| crystal | symmetry | theory | remark | result |
|---|---|---|---|---|
| Sn0.39La0.34Si0.14In0.13O1.765 glass | - | ML-r2SCAN+rVV10 | a learned potential made the glass | formation energy -2.61 eV/atom |
| interface between Mo2N and GaAs(110) | - | ML-DFT-r2SCAN | - | interface energy 1.32 J/m² |
| Zn0.72Sn0.16In0.06W0.06O1.31 glass | - | ML-r2SCAN+rVV10 | a learned potential made the glass | formation energy -1.69 eV/atom |
| K3SrMg2SiS6 | I-42d | ML-r2SCAN+rVV10 | without LO-TO splitting | highest zone-center phonon 511 cm⁻¹ |